Rough figures, taken from calculations and perturbed at random

Task: estimate the approximate DFT-HSE06 result for a La-on-Hf substitution paired with a La-on-Hf substitution in monoclinic hafnia.
Answer: binding energy (positive if they attract) (La_Hf(-1) + La_Hf(-1) → La_Hf–La_Hf(-2)) 0.01 eV